Surrogate-model predictions

{"compound": "monoclinic HfO2", "system": "P–Si defect pair (P_{Hf}–Si_{Hf})", "method": "surrogate HSE06", "binding energy of the complex for P_{Hf}⁻¹ + Si_{Hf}⁰ ⇌ (P_{Hf}-Si_{Hf})⁻¹ (energy released on pairing) [eV]": 0.79}
{"compound": "zinc-blende GaSb", "space_group": "F-43m", "system": "interstitial H next to interstitial vanadium (V, which isn't a vacancy)", "method": "surrogate HSE06", "binding energy of the complex for neutral defects (energy released on pairing) [eV]": 1.46}
{"compound": "GaAs", "system": "Cd–S defect pair (Cd_{Ga}–S_{As})", "method": "ML-predicted HSE06", "binding energy of the complex for Fermi energy at mid-gap (energy released on pairing) [eV]": 0.65}
{"compound": "alpha-quartz SiO2", "space_group": "P3221", "system": "B on Si's site next to Na on Si's site", "method": "ML-predicted HSE06", "binding energy of the complex for B_{Si}⁰ + Na_{Si}⁰ ⇌ (B_{Si}-Na_{Si})⁰ (energy released on pairing) [eV]": 2.49}
{"compound": "alpha-Al2O3", "space_group": "R-3c", "system": "Re–Ta defect pair (Re_{Al}–Ta_{Al})", "method": "ML-predicted HSE06", "binding energy of the complex for neutral defects (energy released on pairing) [eV]": 1.45}
{"compound": "HfZrO4", "space_group": "Pc", "system": "In on Hf's site next to S on O's site, an ordered alloy", "method": "ML-estimated HSE06", "binding energy of the complex for neutral defects (energy released on pairing) [eV]": 1.54}
{"compound": "beta-Ga2O3", "space_group": "C2/m", "system": "In–Co defect pair (In_{Ga}–Co_{i})", "method": "ML-HSE06", "binding energy of the complex for Fermi level at the host's own trapped hole's level (energy released on pairing) [eV]": -0.07}
{"compound": "ZnO", "system": "C–Ca defect pair (C_{O}–Ca_{Zn})", "method": "ML-HSE06", "binding energy of the complex for C_{O}⁰ + Ca_{Zn}⁰ ⇌ (C_{O}-Ca_{Zn})⁰ (energy released on pairing) [eV]": -0.28}
{"compound": "wurtzite GaN", "space_group": "P63mc", "system": "I on N's site next to Zn on Ga's site", "method": "ML-predicted HSE06", "binding energy of the complex for neutral defects (energy released on pairing) [eV]": 3.94}
{"compound": "hexagonal La2O3", "space_group": "P-3m1", "system": "Cu–Hf defect pair (Cu_{La}–Hf_{La})", "method": "ML-HSE06", "binding energy of the complex for Cu_{La}⁻² + Hf_{La}⁺¹ ⇌ (Cu_{La}-Hf_{La})⁻¹ (energy released on pairing) [eV]": 0.59}
{"compound": "diamond-cubic Ge", "space_group": "Fd-3m", "system": "Bi on Ge's site next to interstitial N", "method": "surrogate HSE06", "binding energy of the complex for Bi_{Ge}⁺¹ + N_{i}⁻¹ ⇌ (Bi_{Ge}-N_{i})⁰ (energy released on pairing) [eV]": 0.75}
{"compound": "AlN", "system": "Li–Mn defect pair (Li_{Al}–Mn_{i})", "method": "ML-predicted HSE06", "binding energy of the complex for neutral defects (energy released on pairing) [eV]": 5.91}